Surrogate-model predictions

MgO in Fm-3m, Be on Mg's site next to C on O's site by ML-HSE → pairing energy ((Be_Mg-C_O) (q = -1) from Be_Mg (q = 0) + C_O (q = -1), isolated defects minus complex) 0.99 eV
bixbyite diindium trioxide, interstitial Fe (Fe_i) diffusion, charge state +1 by ML-predicted r²SCAN → migration barrier 0.72 eV
rutile (titanium(IV) oxide), v_O–Zr_Ti center by estimated HSE → pairing energy (neutral pair from neutral constituents, isolated defects minus complex) -0.24 eV
HfSiO4 (hafnium(IV) silicate) in I4_1/amd, Cu_Si–Ba_Si center by estimated HSE (remark: shallow levels aren't counted) → trap level Et − Ev (-/0) 1.54 eV
InGaZnO4 (indium gallium zinc oxide) in P2/m, v_Ga–Ta_Zn center, an ordered alloy by surrogate HSE → pairing energy ((Ta_Zn-v_Ga) (q = +3) from Ta_Zn (q = +3) + v_Ga (q = 0), isolated defects minus complex) 0.33 eV
4H-carborundum, vacancy-mediated As diffusion on the C sublattice, charge state -2 by ML-predicted r²SCAN → migration barrier 3.46 eV
hexagonal boron nitride, B_N–Ag_B center by ML-HSE → pairing energy ((Ag_B-B_N) (q = +1) from Ag_B (q = +1) + B_N (q = 0), isolated defects minus complex) 4.73 eV
2H-tungsten(IV) sulfide, v_W–Si_S center by estimated HSE (remark: shallow levels aren't counted) → trap level Et − Ev (2-/-) 1.02 eV
2H-MoS2 in P63/mmc, Al on Mo's site next to La on Mo's site by ML-predicted HSE → pairing energy ((Al_Mo-La_Mo) (q = 0) from Al_Mo (q = -1) + La_Mo (q = +1), isolated defects minus complex) 1.33 eV
fluorite ceric oxide, C_i–Te_O center by ML-HSE → pairing energy ((Te_O-C_i) (q = +2) from Te_O (q = 0) + C_i (q = +2), isolated defects minus complex) 0.83 eV
m-zirconium(IV) oxide, N_i–C_i center by ML-HSE (remark: shallow levels aren't counted) → trap level Et − Ev (+/3+) 2.83 eV
monoclinic HfO2 in P21/c, Fe on Hf's site next to a vacancy of Hf by ML-estimated HSE (remark: shallow levels aren't counted) → trap depth Ec − Et (6-/5-) 1.38 eV
corundum (aluminum(III) oxide), Ga_Al–Fe_Al center by estimated HSE (remark: shallow levels aren't counted) → trap level Et − Ev (4-/3-) 8.09 eV
GaN (gallium mononitride), interstitial As (As_i) diffusion, charge state +5 by ML-estimated r²SCAN → migration barrier 1.99 eV
rock-salt zirconium(III) nitride, vacancy-mediated Mn diffusion on the N sublattice by ML-r²SCAN → migration barrier 3.67 eV
zinc-blende Si0.5Ge0.5 in F-43m, interstitial vanadium next to a Sb atom occupying a Si lattice site, an ordered alloy by ML-estimated HSE → pairing energy (neutral pair from neutral constituents, isolated defects minus complex) 0.37 eV
fluorite-type calcium difluoride, vacancy-mediated Sc diffusion on the Ca sublattice, charge state -1 by ML-r²SCAN → migration barrier 2.5 eV
cubic diamond (carbon), W_C–Au_C center by ML-predicted HSE → pairing energy (neutral pair from neutral constituents, isolated defects minus complex) 6.91 eV
zinc-blende GaAs in F-43m, Be on Ga's site next to Cl on As's site by ML-HSE → pairing energy (n-type limit, EF = Ec, isolated defects minus complex) 0.49 eV
alpha-quartz silicon(IV) oxide, Cr_i–Cd_Si center by ML-predicted HSE → pairing energy ((Cd_Si-Cr_i) (q = -1) from Cd_Si (q = -2) + Cr_i (q = +1), isolated defects minus complex) 2.99 eV
cuprite Cu₂O, defect pair of a boron dopant on a copper site and a cadmium dopant on a copper site by ML-predicted HSE (remark: shallow levels aren't counted) → trap level Et − Ev (-/0) 2.01 eV
AlAs (aluminium arsenide), Cu_i–Fe_Al center by surrogate HSE → pairing energy ((Fe_Al-Cu_i) (q = +1) from Fe_Al (q = 0) + Cu_i (q = +1), isolated defects minus complex) 0.31 eV
bixbyite yttrium sesquioxide, vacancy-mediated S diffusion on the O sublattice, charge state -2 by ML-r²SCAN → migration barrier 3.16 eV
Si (elemental silicon), Sb_Si–Ag_Si center by ML-estimated HSE → pairing energy (n-type limit, EF = Ec, isolated defects minus complex) 1.09 eV